According to ML-DFT (r2SCAN), cubic La12Ni6P [Im-3] (remark: without LO-TO splitting) has a top optical phonon of 171 cm⁻¹.
At the ML-DFT (r2SCAN) level, Fe3Au on an a-Al2O3 substrate, with 2 interfacial O atoms per nm² (remark: a learned potential made the glass) shows a unrelaxed work of separation of 1.59 J/m².
According to ML-r2SCAN+rVV10, amorphous Hf-Al-La-O (cation ratio Hf:Al:La = 75:22:3) (remark: a learned potential made the glass) has a density of 8.34 g/cm³.
At the ML model of a learned potential level, amorphous germanium-silicon-sulfur (7 at.% Ge, 54 at.% Si and 39 at.% S) shows a density of 2.55 g/cm³.
According to ML-r2SCAN+rVV10 with HSE06 band edges, a ThGe(100) (Fm-3m) contact on AlF3(11-20) (R-3c) (remark: this method failed a lab check) has an electron barrier of 2.25 eV.
According to ML-r2SCAN with HSE06's shift, amorphous germanium-arsenic-selenium-sulfur (21 at.% Ge, 27 at.% As, 20 at.% Se and 32 at.% S) (remark: a learned potential made the glass; this method failed a lab check) has an estimated Tauc gap of 1.66 eV.
At the ML-DFT (r2SCAN) level, largely disordered CrHf on an a-ZrO2 substrate, with 2 interfacial O atoms per nm² (remark: a learned potential made the glass; this method failed a lab check) shows an effective work function of 3.52 eV.
At the ML-r2SCAN+rVV10 level, the Ga(010)–wolframite-structured ZnWO4(010) interface (remark: this method failed a lab check) shows a work of separation of 0.65 J/m².
According to ML-DFT (r2SCAN), tetragonal Ba3Hg2O8Sb2 [I4/m] has a mean electron mass of 0.58 electron masses.
At the ML-DFT (r2SCAN) level, the triclinic BaO14P4Rh2(01-1) surface [P-1] (from the bulk band edges) shows an ionization potential of 6.46 eV.
According to ML-r2SCAN+U, monoclinic Co2MgO8V2 [C2/m] (at 300 K) has an isotopically pure lattice thermal conductivity of 7.5 W/(m K).
At the ML-r2SCAN+rVV10 level, triclinic As9Bi7O23 [P1] shows a mean electron mass of 1.66 electron masses.
At the ML-DFT (r2SCAN) level, hexagonal AuC6CoMo3 [P-6m2] shows an energy of formation of 0.14 eV per atom.
At the ML-hybrid DFT (HSE06) level, BaSc2Hf4Te12 [P-31m] shows an estimated band gap of 0.95 eV.
According to ML-hybrid DFT (HSE06), rhombohedral cesium bromate [R3m] has an estimated band gap of 5.62 eV.
According to ML-DFT (r2SCAN), rhombohedral ClCuO2Sr2 [R-3m] (at 300 K) has an isotopically pure lattice thermal conductivity of 5.7 W/(m K).
According to ML-HSE06 with spin–orbit coupling, the interface of AlAs with GaAs0.8125P0.0625Sb0.125, pseudomorphic on GaAs(110) (remark: this method failed a lab check) has an electron barrier from the first layer into the second of -0.04 eV.
At the ML-DFT (r2SCAN) level, cubic FeHf2Rh [Fm-3m] shows a plasma frequency of 4.51 eV.
At the ML-HSE06 with spin–orbit coupling level, In0.4375Ga0.5625As/InP on In0.3125Ga0.6875As(110) (remark: this method failed a lab check) shows a hole barrier from the first layer into the second of 0.41 eV.
According to ML-r2SCAN+rVV10 with HSE06 band edges, a Bi2Te2S(0001) (R-3m)/B6P(10-11) (R-3m) junction has a valence offset (film less substrate) of 1.09 eV.
At the ML-r2SCAN+U level, the tetragonal BaLiO4V(110) surface [P4122] shows an ionization potential of 5.83 eV.
According to ML-r2SCANh, monoclinic GeHg2O12Sr2Ti3 [P21/c] has an electronic permittivity of 5.22.
At the ML-DFT (r2SCAN) level, tetragonal Co5Sb5Ta4 [I-4] (temperature: 300) shows a mean lattice thermal conductivity with one isotope of each element at 300 K by the Boltzmann equation in r2SCAN of 12.6 W/(m K).
According to ML-r2SCAN+rVV10, the rhombohedral HfIn3O6(10-14) surface [R-3] has a surface energy of 0.74 J/m².
At the ML-DFT (r2SCAN) level, orthorhombic BiCaO6VZn [Pnma] (at 300 K) shows an isotopically pure lattice thermal conductivity of 1.69 W/(m K).
According to ML-DFT (r2SCAN), the monoclinic O12Ru2Y5(001) surface [C2/m] (from the bulk band edges) has an ionization potential of 5.64 eV.
At the ML model of a learned potential level, amorphous As83Sc17 oxynitride with 22% N shows a density of 4.00 g/cm³.
At the ML-hybrid DFT (HSE06) level, monoclinic F6Na3Tl [P21/c] shows an electronic permittivity of 2.09.
According to ML-r2SCAN+rVV10 with HSE06 band edges, a NaLuS2(0001) (R-3m)/HoN(100) (Fm-3m) junction (remark: 4f levels left out) has a valence offset (film less substrate) of -0.98 eV.
According to ML-r2SCAN with HSE06's shift, amorphous La-Zr-Hf-Si-O (cation ratio La:Zr:Hf:Si = 30:25:24:21) (remark: a learned potential made the glass; this method failed a lab check) has an estimated Tauc gap of 5.52 eV.
According to ML-r2SCAN+rVV10, Rh(111) on YTaO4(010) (M′-fergusonite structure) (remark: this method failed a lab check) has a work of separation of 0.92 J/m².
According to ML-r2SCAN with HSE06's shift, amorphous B-Si-Al-O (cation ratio B:Si:Al = 48:26:26) (remark: a learned potential made the glass; this method failed a lab check) has an estimated Tauc gap of 7.23 eV.